Estimates for ideal, clean interfaces

film of half-Heusler LiZnN(110) on trigonal ThCu2P2(0001) by ML-r2SCAN+rVV10 => work of separation W_sep 1.32 J m⁻²
film of rhombohedral Sb(0001) on orthorhombic Cr3C2(100) by ML-r2SCAN+rVV10 => work of separation W_sep 2.03 J m⁻²